Compound & Theory & Remark & Valence offset (film less substrate) [eV] \\
\hline
R-3c LaAlO3(11-20) on I-42d CuInS2(110) & ML-r2SCAN+rVV10 with HSE06 band edges & - & -2.63 \\
LuNiSb(110)/TlBr(110) interface & ML-r2SCAN+rVV10 with HSE06 band edges & - & 2.10 \\
Pnnm Bi2O2S(021) on I41/a BaAu2O4(100) & ML-r2SCAN+rVV10 with HSE06 band edges & - & 0.67 \\
CeO2(110)/monoclinic Ga2O3(100) interface & ML-r2SCAN+rVV10 with HSE06 band edges & - & 0.24 \\
P-3m1 ThCu2P2(0001) on I-42d CuGaSe2(101) & ML-r2SCAN+rVV10 with HSE06 band edges & - & 0.57 \\
Ag2GeO3(010)/hexagonal MoS2(0001) interface & ML-r2SCAN+rVV10 with HSE06 band edges & - & -0.32 \\
BaS(100)/Ba2ZnAs2(010) interface & ML-r2SCAN+rVV10 with HSE06 band edges & - & -1.93 \\
ZrSe3(001)/TiCoSb(110) interface, coincidence cell 2 & ML-r2SCAN+rVV10 with HSE06 band edges & - & -0.10 \\
CdF2(110)/KMgF3(110) interface & ML-r2SCAN+rVV10 with HSE06 band edges & - & 0.14 \\
RbSmSe2(10-11)/Ca2Ge(100) interface, coincidence cell 2 & ML-r2SCAN+rVV10 with HSE06 band edges & 4f levels left out & -2.54 \\
Pnma GeS(100) on I4/m Ba2CaWO6(110) & ML-r2SCAN+rVV10 with HSE06 band edges & - & 2.71 \\
CdCN2(11-20)/As2Te3(201) interface & ML-r2SCAN+rVV10 with HSE06 band edges & - & -0.28 \\